Surrogate-model predictions

Within estimated r²SCAN, interstitial Mn (Mn_i) diffusion in rutile TiO2 (+3 charge state) is found to have a migration barrier of 1.23 eV.
Fe migration by the interstitial mechanism in YF3 (Pnma) (orthorhombic, charge +2) was studied in surrogate HSE06, where its migration barrier equals 1.51 eV.
Within surrogate r²SCAN, interstitial Hf (Hf_i) diffusion in 4H-SiC (+2 charge state) is found to have a migration barrier of 2.28 eV.
Interstitial He (He_i) diffusion in β-Ga2O3 (+2 charge state) was studied in ML-HSE06, where its migration barrier equals 0.96 eV.
Within ML-estimated r²SCAN, diffusion of the Al_Si-V_Si complex in orthorhombic NiSi is found to have a migration barrier of 1.61 eV.
Diffusion of the As_O-V_O complex in monoclinic HfO2 (+3 charge state) was studied in surrogate r²SCAN, where its migration barrier equals 2.76 eV.
Zr migration by the interstitial mechanism in AlAs (F-43m) (zinc-blende, charge +1) was studied in ML-predicted r²SCAN, where its migration barrier equals 2.16 eV.
Diffusion of the C_Si-V_Si complex in C54 TiSi2 was studied in estimated r²SCAN, where its migration barrier equals 1.4 eV.
Within estimated r²SCAN, interstitial W (W_i) diffusion in rhombohedral TaLiO3 (+1 charge state) is found to have a migration barrier of 1.73 eV.
Nb migration by the interstitial mechanism in SnO (P4/nmm) (tetragonal, charge +5) was studied in ML-estimated r²SCAN, where its migration barrier equals 1.26 eV.
Interstitial Si (Si_i) diffusion in bulk 2H-WS2 (+2 charge state) was studied in ML-predicted HSE06, where its migration barrier equals 1.32 eV.
Within ML-predicted r²SCAN, diffusion of the N_Te-V_Te complex in zinc-blende CdTe (+3 charge state) is found to have a migration barrier of 1.23 eV.
Zr migration by the interstitial mechanism in Si (Fd-3m) (diamond-cubic, charge +1) was studied in ML-estimated r²SCAN, where its migration barrier equals 2.37 eV.
Within ML-predicted r²SCAN, diffusion of the W_In-V_In complex in bixbyite In2O3 (-2 charge state) is found to have a migration barrier of 3.1 eV.
Within surrogate r²SCAN, Ag migration by the interstitial mechanism in HfSiO4 (I41/amd) (zircon-type, charge +2) is found to have a migration barrier of 0.29 eV.
Within ML-predicted r²SCAN, interstitial Zn (Zn_i) diffusion in tetragonal ZrO2 (+2 charge state) is found to have a migration barrier of 1.08 eV.